Machine-learning estimates for possibly hypothetical materials (not first-principles results).

Task: estimate the ML-r2SCAN with HSE06's shift result for 64.6SiO2·22.9ZrO2·4.2Y2O3·8.3WO3 glass (remark: a learned potential made the glass; this method failed a lab check).
Answer: estimated E_g (Tauc) 5.02 eV

Q: What does ML-r2SCAN with HSE06's shift give for Si0.85B0.15O1.216N0.473 glass (remark: a learned potential made the glass; this method failed a lab check)?
A: The estimated E_g (Tauc) is 5.53 eV.

Q: What does ML-r2SCAN with HSE06's shift give for Ge71Te16Se13 glass (remark: a learned potential made the glass; this method failed a lab check)?
A: The estimated E_g (Tauc) is 0.38 eV.

Q: What does ML-r2SCAN with HSE06's shift give for 80HfO2·17WO3·3SrO glass (remark: a learned potential made the glass; this method failed a lab check)?
A: The estimated E_g (Tauc) is 4.22 eV.

Task: estimate the ML-r2SCAN with HSE06's shift result for 45PbO·21.2La2O3·11.3Al2O3·22.5TiO2 glass (remark: a learned potential made the glass; this method failed a lab check).
Answer: estimated E_g (Tauc) 3.32 eV

Task: estimate the ML-r2SCAN with HSE06's shift result for amorphous Si46Zr32Ge14Al8 oxide (remark: a learned potential made the glass; this method failed a lab check).
Answer: estimated E_g (Tauc) 5.74 eV

Task: estimate the ML-r2SCAN with HSE06's shift result for 24.2La2O3·41ZrO2·34.8TiO2 glass (remark: a learned potential made the glass; this method failed a lab check).
Answer: estimated E_g (Tauc) 4.62 eV

Q: What does ML-r2SCAN with HSE06's shift give for amorphous Ga17Y30S53 (remark: a learned potential made the glass; this method failed a lab check)?
A: The estimated E_g (Tauc) is 2.86 eV.

Task: estimate the ML-r2SCAN with HSE06's shift result for Bi74Sb6Se20 glass (remark: a learned potential made the glass; this method failed a lab check).
Answer: estimated E_g (Tauc) 0.74 eV

Task: estimate the ML-r2SCAN with HSE06's shift result for amorphous Hf98Al2 oxide (remark: a learned potential made the glass; this method failed a lab check).
Answer: estimated E_g (Tauc) 5.46 eV

Task: estimate the ML-r2SCAN with HSE06's shift result for Al0.9Si0.1O0.891N0.439 glass (remark: a learned potential made the glass; this method failed a lab check).
Answer: estimated E_g (Tauc) 4.69 eV

Task: estimate the ML-r2SCAN with HSE06's shift result for amorphous Nb39Co38Si23 oxide (remark: a learned potential made the glass; this method failed a lab check).
Answer: estimated E_g (Tauc) 4.23 eV

Q: What does ML-r2SCAN with HSE06's shift give for amorphous Zn73W27 oxide (remark: a learned potential made the glass; this method failed a lab check)?
A: The estimated E_g (Tauc) is 3.77 eV.

Task: estimate the ML-r2SCAN with HSE06's shift result for Si0.6Al0.4O1.265N0.357 glass (remark: a learned potential made the glass; this method failed a lab check).
Answer: estimated E_g (Tauc) 5.69 eV

Task: estimate the ML-r2SCAN with HSE06's shift result for 58.6SiO2·17.8B2O3·9.6Al2O3·14TiO2 glass (remark: a learned potential made the glass; this method failed a lab check).
Answer: estimated E_g (Tauc) 4.75 eV

Q: What does ML-r2SCAN with HSE06's shift give for In36Ge28As36 glass (remark: a learned potential made the glass; this method failed a lab check)?
A: The estimated E_g (Tauc) is 0.48 eV.